These calculated values have been blurred a little, so none is exact.

Here the conduction-band edge of the top layer above that of the bottom layer for LaOCl on SnSe2 is given by approximate r²SCAN+rVV10 with HSE06 band edges as 3.06 eV.
The approximate r2SCAN value of the unrelaxed work of adhesion for a film of crystalline Ni on Al$_{2}$O$_{3}$ (remark: a learned potential made the glass) is 1.65 J m⁻².
The approximate r2SCAN migration barrier within the (0 0 1) plane for Ga migration by the interstitial mechanism in YOF (R-3m, rhombohedral, charge +1) is about 1.47 eV.
For a system consisting of Al on C's site next to B on C's site in C (Fd-3m), the approximate r2SCAN E(d = 2.52 Å) − E(nearest pair) for q = -2 (lowest found) is about -2.5 eV.
Applied to the $\mathrm{K_{i}}$–$\mathrm{Ga_{Si}}$ center in quartz (SiO$_{2}$) (No. 154), approximate r2SCAN gives the charge-state transition level (0/+1) referenced to the VBM as about -0.3 eV.
Estimated E$_{mig}$ for 3D diffusion for migration of the silver interstitial in zinc-blende CdTe (singly positive) (approximate r2SCAN): about 0.35 eV.
If approximate r2SCAN is used for Ag with Mn in solid solution (450 K), the resulting grain boundary segregation free energy is 0.1 eV.
Estimated energy of segregation from the silicon interior to the interface for Te in place of Ge or Si at the interface of Si0.5Ge0.5 on Si(001) (1.69×10¹⁴ per cm²) (remark: the alloy is an ordered stand-in) (approximate r2SCAN): -0.04 eV.
Within the approximate HSE06+SOC approximation, the conduction-band edge of the second layer above that of the first layer for Al0.875Ga0.125Sb/InAs0.9375P0.0625 on Al0.875Ga0.125Sb(001) takes the value about -1.1 eV.
Approximate r2SCAN puts the E$_{mig}$ for 3D diffusion for migration of the bromine interstitial in bixbyite Sc$_{2}$O$_{3}$ (singly negative) (remark: In r2SCAN a form with the displaced host atom further from the guest, or the host further rearranged, lies up to 1.2 eV below the lowest compact form) at 1.61 eV.
Note on the In$_{0.25}$Ga$_{0.75}$As/GaAs(001) heterostructure with an interfacial As atom replaced by Sb (1.56×10¹⁴ per cm²): energy with respect to the principal interfacial site when replacing As in the eighth atomic plane of GaAs with approximate r2SCAN is 0.0 eV.
The value we adopt for the approximate HSE06 E$_{bind}$ (neutral defects, energy cost of separating the pair) of B on Si's site next to N on C's site in 4H-SiC (P63mc) is about 3.75 eV.
